# ML estimates (not simulated directly)

ML-r2SCAN+rVV10 run on interface between AgMg(110) and LiTaO3(11−20) (lithium niobate type) (remark: this method failed a lab check) finished: work of separation (WoS) = 1.2 J/m^2
ML-r²SCAN run on CsW3Te3 (P63/m, hexagonal) finished: resistivity ρ at 300 K = 96 μΩ-cm
ML-r2SCAN+rVV10 run on cubic LiBr(100) on a rhombohedral CuGaO2(01-12) substrate (remark: this method failed a lab check) finished: work of interfacial separation = 0.5 J/m^2
ML-r2SCAN+rVV10 run on cubic KMgF3(100) on an orthorhombic Nb2C(011) substrate (remark: this method failed a lab check) finished: work of interfacial separation = 1.2 J/m^2